Estimated by a model fitted to DFT

| crystal | symmetry | case | theory | remark | result |
|---|---|---|---|---|---|
| monoclinic hafnium(IV) oxide | P2<sub>1</sub>/c, #14 | complex formed by substitutional lanthanum on the hafnium site and an iron interstitial defect | estimated HSE | - | pair binding energy (E<sub>F</sub> at the CBM, positive if bound) 0.06 eV |
| HfSiO4 | I41/amd | Re migration by the interstitial mechanism, zircon-type, charge +2 | ML-r²SCAN | - | migration barrier 1.48 eV |
| antiferrodistortive strontium titanium trioxide | - | complex formed by substitutional silicon on the strontium site and an oxygen vacancy | ML-predicted HSE | - | pair binding energy (E<sub>F</sub> at midgap, positive if bound) 0.25 eV |
| GeO2 | P42/mnm | B migration by the interstitial mechanism, rutile, charge -1 | surrogate r²SCAN | - | migration barrier 1.84 eV |
| alpha-Al2O3 | R-3c | Se on O's site next to a vacancy of Al | surrogate HSE | - | pair binding energy (Se<sub>O</sub><sup>×</sup> + V<sub>Al</sub>′′′ → (Se<sub>O</sub>–V<sub>Al</sub>)′′′, positive if bound) 1.17 eV |
| AlN (aluminium nitride) | P6<sub>3</sub>mc, #186 | interstitial beryllium diffusion, wurtzite, q = 0 | ML-r²SCAN | - | migration barrier 1.46 eV |
| HfZrO<sub>4</sub> (hafnium zirconate) | Pc, #7 | complex formed by substitutional zinc on the zirconium site and an iron interstitial defect, an ordered alloy | ML-HSE | - | pair binding energy (neutral pair from neutral constituents, positive if bound) 5.55 eV |
| rhombohedral lanthanum aluminium oxide | - | complex formed by substitutional indium on the aluminum site and substitutional magnesium on the aluminum site | ML-HSE | - | pair binding energy (neutral pair from neutral constituents, positive if bound) 0.12 eV |
| zinc-blende indium monophosphide | - | complex formed by substitutional carbon on the indium site and substitutional scandium on the indium site | ML-HSE | - | pair binding energy (neutral pair from neutral constituents, positive if bound) 0.11 eV |
| C-type yttrium sesquioxide | - | complex formed by substitutional selenium on the oxygen site and a carbon interstitial defect | ML-predicted HSE | shallow levels aren't counted | (+1/0) thermodynamic transition level above the valence band edge 2.85 eV |
| zinc-blende gallium monoarsenide | - | complex formed by substitutional silicon on the gallium site and substitutional strontium on the gallium site | estimated HSE | - | pair binding energy (neutral pair from neutral constituents, positive if bound) 1.7 eV |
| α-quartz silicon(IV) oxide | - | complex formed by substitutional sulfur on the oxygen site and a nitrogen interstitial defect | surrogate HSE | shallow levels aren't counted | (+3/+2) thermodynamic transition level above the valence band edge 0.1 eV |
| wurtzite beryllium monoxide | - | complex formed by substitutional hafnium on the beryllium site and substitutional sulfur on the oxygen site | estimated HSE | - | pair binding energy (Hf<sub>Be</sub><sup>×</sup> + S<sub>O</sub><sup>×</sup> → (Hf<sub>Be</sub>–S<sub>O</sub>)<sup>×</sup>, positive if bound) 1.12 eV |
| Pt | Fm-3m | La migration by the vacancy mechanism, fcc, on Pt's site, paired with a vacancy of Pt | surrogate r²SCAN | - | migration barrier 2.04 eV |
| MgO (magnesium monoxide) | Fm-3m, #225 | complex formed by substitutional silver on the magnesium site and a sodium interstitial defect | estimated HSE | - | pair binding energy (Ag<sub>Mg</sub>′ + Na<sub>i</sub><sup>•</sup> → (Ag<sub>Mg</sub>–Na<sub>i</sub>)<sup>×</sup>, positive if bound) 0.68 eV |
| diamond cubic elemental silicon | Fd-3m, #227 | complex formed by substitutional tellurium and a lithium interstitial defect | ML-estimated HSE | shallow levels aren't counted | (+3/+2) thermodynamic transition level below the conduction band edge 0.91 eV |
| cubic diamond (carbon) | - | complex formed by substitutional boron and substitutional cadmium | ML-predicted HSE | - | pair binding energy (B<sub>C</sub>′ + Cd<sub>C</sub>′ → (B<sub>C</sub>–Cd<sub>C</sub>)′′, positive if bound) -0.99 eV |
| wurtzite gallium mononitride | P6<sub>3</sub>mc, #186 | complex formed by substitutional strontium on the gallium site and a nitrogen interstitial | ML-estimated HSE | - | pair binding energy (Sr<sub>Ga</sub>′ + N<sub>i</sub><sup>×</sup> → (Sr<sub>Ga</sub>–N<sub>i</sub>)′, positive if bound) 0.33 eV |
| zinc-blende boron nitride | - | complex formed by a cobalt interstitial defect and a hydrogen interstitial defect | estimated HSE | - | pair binding energy (E<sub>F</sub> at the CBM, positive if bound) 0.64 eV |
| β-Si3N4 | P63/m | Se on N's site next to a vacancy of Si | ML-predicted HSE | - | pair binding energy (Se<sub>N</sub><sup>•</sup> + V<sub>Si</sub><sup>×</sup> + h⁺ → (Se<sub>N</sub>–V<sub>Si</sub>)<sup>••</sup>, positive if bound) 3.57 eV |
| tetragonal tin(II) oxide | - | complex formed by a hydrogen interstitial defect and a vanadium interstitial defect | surrogate HSE | - | pair binding energy (E<sub>F</sub> at midgap, positive if bound) -0.09 eV |
| cubic scandium sesquioxide | - | complex formed by substitutional boron on the scandium site and a hydrogen interstitial defect | surrogate HSE | shallow levels aren't counted | (-1/-3) thermodynamic transition level above the valence band edge 5.64 eV |
| rutile tin(IV) oxide | - | complex formed by substitutional silver on the tin site and substitutional gallium on the tin site | ML-HSE | - | pair binding energy (Ag<sub>Sn</sub>′ + Ga<sub>Sn</sub>′ → (Ag<sub>Sn</sub>–Ga<sub>Sn</sub>)′′, positive if bound) 0.16 eV |
| germanium-I | - | complex formed by substitutional sulfur and a vanadium interstitial defect | ML-HSE | - | pair binding energy (neutral pair from neutral constituents, positive if bound) 1.42 eV |
| hexagonal La2O3 | P-3m1 | Hf on La's site next to Ni on La's site | ML-HSE | - | pair binding energy (neutral pair from neutral constituents, positive if bound) 4.06 eV |
| 4H-carborundum | - | complex formed by substitutional arsenic on the carbon site and substitutional germanium on the carbon site | surrogate HSE | - | pair binding energy (E<sub>F</sub> at midgap, positive if bound) -0.19 eV |
| ZrO<sub>2</sub> (zirconium(IV) oxide) | P4<sub>2</sub>/nmc, #137 | interstitial sulfur diffusion, tetragonal, q = 0 | estimated HSE | - | migration barrier 0.94 eV |
| zinc-blende SiGe | - | complex formed by substitutional yttrium on the germanium site and a carbon interstitial defect, an ordered alloy | surrogate HSE | shallow levels aren't counted | (+1/0) thermodynamic transition level above the valence band edge 0.22 eV |
| 2H-WSe2 | P63/mmc | Cd on W's site next to P on W's site | ML-HSE | - | pair binding energy (Cd<sub>W</sub>′′ + P<sub>W</sub>′ → (Cd<sub>W</sub>–P<sub>W</sub>)′′′, positive if bound) -0.41 eV |
| anatase titanium(IV) oxide | - | complex formed by substitutional barium on the titanium site and substitutional tin on the titanium site | ML-estimated HSE | shallow levels aren't counted | (+2/+1) thermodynamic transition level below the conduction band edge 2.96 eV |
| beta-gallium sesquioxide | C2/m, #12 | complex formed by substitutional molybdenum on the gallium site and a sodium interstitial defect | estimated HSE | shallow levels aren't counted | (+4/+3) thermodynamic transition level above the valence band edge 1.01 eV |
| 2H-moly disulfide | P6<sub>3</sub>/mmc, #194 | complex formed by substitutional hafnium on the molybdenum site and substitutional tungsten on the molybdenum site | ML-estimated HSE | shallow levels aren't counted | (0/-1) thermodynamic transition level above the valence band edge 0.15 eV |